Estimated by a model fitted to DFT

Crystal, Space group, Case, Functional, Result
beta-Ga2O3, C2/m, interstitial Be next to interstitial Li, estimated HSE06, binding energy when E_F lies at the host's own trapped hole's level -0.56 eV
cubic InP, F-43m, C in place of one In atom paired with La substituting for In, ML-predicted HSE06, binding energy of the complex formed via C_In(+1) + La_In(0) → C_In–La_In(+1) 0.48 eV
ferroelectric orthorhombic HfO2, -, Al atom occupying a Hf site paired with K replacing a Hf atom, ML-predicted HSE06, pair binding energy at total charge -1 1.68 eV
3C-SiC, F-43m, nearest-neighbour configuration of an interstitial N atom and S occupying one Si site, surrogate HSE06, binding energy (positive if they attract) (S_Si(+1) + N_i(0) → S_Si–N_i(+1)) 2.21 eV
quartz-type GeO2, -, Al at a site normally held by Ge paired with a single Fe atom replacing Ge at nearest-neighbour distance, ML-HSE06, binding energy with the Fermi level at mid-gap 0.26 eV
beta-Si3N4, P63/m, Sn on Si's site next to interstitial N, estimated HSE06, neutral-state association energy 0.11 eV
wurtzite GaN, -, "nearest-neighbor pair of an extra, interstitial nickel atom and substitutional magnesium on the gallium sublattice", surrogate HSE06, binding energy (positive if they attract) (Mg_Ga(-1) + Ni_i(0) → Mg_Ga–Ni_i(-1)) 0.31 eV
litharge-type SnO, -, substitutional In on the Sn site and a single Si atom replacing Sn side by side, surrogate HSE06, energy gain upon In_Sn(-1) + Si_Sn(0) + h⁺ → In_Sn–Si_Sn(0) 0.14 eV
zinc-blende GaP, -, "complex of Cd replacing a Ga atom and an extra, interstitial Na atom", ML-estimated HSE06, binding energy (positive if they attract) (Cd_Ga(-1) + Na_i(+1) → Cd_Ga–Na_i(0)) 0.51 eV
molybdenite (MoS2), P63/mmc, Mg_Mo-O_i complex, ML-HSE06, complex binding energy for total charge -3 0.15 eV
HfZrO4, Pc, "In_Zr-V_O pair, an ordered alloy", estimated HSE06, binding energy (positive if they attract) (In_Zr(0) + v_O(+2) → In_Zr–v_O(+2)) 0.61 eV
bixbyite In2O3, -, one Be atom in place of a host In atom adjacent to Al substituting for In, ML-HSE06, binding energy (positive if they attract) (Al_In(0) + Be_In(-1) → Al_In–Be_In(-1)) -0.04 eV